Machine-learning estimates, not calculations

orthorhombic Nb2C(100) on top of wurtzite-stannite Cu2CdSiS4(010) | ML-predicted r2SCAN+rVV10 (remark: this method failed a lab check: work of separation) | work of separation (WoS) 2.16 J m-2
R-3m RbErO2(0001) on P-4m2 AlInAs2(112) [zincblende (110)] | ML-predicted r2SCAN+rVV10 | work of separation (WoS) 0.3 J m-2
MgCu2-type YPt2(111) on top of cubic CdF2(111) | ML-predicted r2SCAN+rVV10 (remark: this method failed a lab check: work of separation) | work of separation (WoS) 1.99 J m-2
R-3m RbSmS2(10-14) on R-3m KTbS2(10-14) | ML-predicted r2SCAN+rVV10 | work of separation (WoS) 0.95 J m-2